Surrogate-model predictions

ML-estimated HSE06 hybrid DFT run on sinoite (Si2N2O), Nb atom occupying a Si lattice site adjacent to an Y atom occupying a Si lattice site finished: binding energy (positive if they attract) (Nb_Si(-1) + Y_Si(-1) → Nb_Si–Y_Si(-2)) = -0.33 eV
surrogate HSE06 hybrid DFT run on zinc-blende GaAs (F-43m), Re atom occupying a Ga lattice site adjacent to a Se atom occupying an As lattice site finished: binding energy (positive if they attract) (Re_Ga(+1) + Se_As(+1) → Re_Ga–Se_As(+2)) = -0.2 eV
ML-HSE06 hybrid DFT run on β-Ga2O3 (C2/m), Cu on Ga's site next to interstitial H finished: binding energy (positive if they attract) (between neutral defects) = 3.44 eV
ML-predicted HSE06 hybrid DFT run on o-HfO2 (Pca2_1), Cd atom occupying a Hf lattice site adjacent to a missing O atom finished: binding energy (positive if they attract) (Cd_Hf(-2) + v_O(-2) → Cd_Hf–v_O(-4)) = 0.47 eV
estimated HSE06 hybrid DFT run on wurtzite AlN (P6_3mc), Sn atom occupying an Al lattice site adjacent to a Ti atom occupying an Al lattice site finished: binding energy (positive if they attract) (Sn_Al(-1) + Ti_Al(-1) → Sn_Al–Ti_Al(-2)) = 0.23 eV
estimated HSE06 hybrid DFT run on ZrSiO4 (I41/amd), Li on Si's site next to Si on Zr's site finished: binding energy (positive if they attract) (Li_Si(0) + Si_Zr(0) → Li_Si–Si_Zr(0)) = 1.48 eV
estimated HSE06 hybrid DFT run on cubic C (Fd-3m), substitutional Ga dopant adjacent to a substitutional Te dopant finished: binding energy (positive if they attract) (Ga_C(-1) + Te_C(+1) → Ga_C–Te_C(0)) = 1.01 eV
ML-HSE06 hybrid DFT run on 4H-SiC, Sc atom occupying a Si lattice site adjacent to a Te atom occupying a Si lattice site (remark: shallow levels aren't counted) finished: transition level above valence band (0/-1) = 2.71 eV
ML-HSE06 hybrid DFT run on diamond-cubic Ge (Fd-3m), N on Ge's site next to P on Ge's site finished: binding energy (positive if they attract) (between neutral defects) = 1.47 eV
estimated HSE06 hybrid DFT run on zinc-blende GaP (F-43m), As on Ga's site next to a vacancy of Ga (remark: shallow levels aren't counted) finished: transition level below conduction band (-2/-3) = 0.09 eV
ML-estimated HSE06 hybrid DFT run on rhombohedral LaAlO3 (R-3c), Mg atom occupying an Al lattice site adjacent to a Co interstitial finished: binding energy (positive if they attract) (Fermi level at the valence band's top) = 0.3 eV
estimated HSE06 hybrid DFT run on anatase TiO2 (I41/amd), Y on Ti's site next to interstitial vanadium (V, which isn't a vacancy) finished: binding energy (positive if they attract) (Y_Ti(-1) + vanadium_i(+1) → Y_Ti–vanadium_i(0)) = 0.24 eV
ML-predicted HSE06 hybrid DFT run on Si-I, Cu interstitial adjacent to a Si interstitial finished: binding energy (positive if they attract) (Cu_i(+1) + Si_i(+1) → Cu_i–Si_i(+2)) = 0.35 eV
ML-estimated HSE06 hybrid DFT run on beta-Si3N4 (P6_3/m), Al atom occupying a Si lattice site adjacent to a La atom occupying a Si lattice site finished: binding energy (positive if they attract) (Al_Si(0) + La_Si(+1) → Al_Si–La_Si(+1)) = 0.62 eV
ML-predicted HSE06 hybrid DFT run on alpha-quartz SiO2 (P3_221), F interstitial adjacent to a K interstitial finished: binding energy (positive if they attract) (F_i(-1) + K_i(+1) → F_i–K_i(0)) = 1.52 eV
surrogate HSE06 hybrid DFT run on rutile GeO2 (P4_2/mnm), Al atom occupying a Ge lattice site adjacent to a Nb atom occupying a Ge lattice site finished: binding energy (positive if they attract) (Al_Ge(-1) + Nb_Ge(+1) → Al_Ge–Nb_Ge(0)) = 0.5 eV
surrogate HSE06 hybrid DFT run on monoclinic HfZrO4 (Pc), Li interstitial adjacent to a N interstitial, an ordered alloy (remark: shallow levels aren't counted) finished: transition level above valence band (+2/0) = 2.36 eV
ML-predicted r2SCAN meta-GGA run on bulk 2H-WSe2 (P6_3/mmc), P hopping between interstitial positions, q=-1 finished: migration barrier = 1.21 eV
ML-estimated HSE06 hybrid DFT run on α-SnO (P4/nmm), C atom occupying an O lattice site adjacent to a Be interstitial finished: binding energy (positive if they attract) (Fermi level at the valence band's top) = -0.12 eV
surrogate r2SCAN meta-GGA run on Pt (Fm-3m), Ge migration by the vacancy mechanism, fcc, on Pt's site, paired with a vacancy of Pt finished: migration barrier = 0.89 eV
ML-estimated HSE06 hybrid DFT run on C-type Sc2O3, In atom occupying a Sc lattice site adjacent to a Mg atom occupying a Sc lattice site (remark: shallow levels aren't counted) finished: transition level above valence band (+1/0) = 0.62 eV
ML-estimated HSE06 hybrid DFT run on alpha-Al2O3 (R-3c), Li on Al's site next to Li on Al's site finished: binding energy (positive if they attract) (Li_Al(-2) + Li_Al(-2) → Li_Al–Li_Al(-4)) = -1.89 eV
ML-HSE06 hybrid DFT run on cubic ZnSe, As atom occupying a Se lattice site adjacent to a missing Se atom finished: binding energy (positive if they attract) (between neutral defects) = 0.99 eV
ML-estimated r2SCAN meta-GGA run on TiN (Fm-3m), La migration by the vacancy mechanism, rock-salt, on Ti's site, paired with a vacancy of Ti finished: migration barrier = 4.35 eV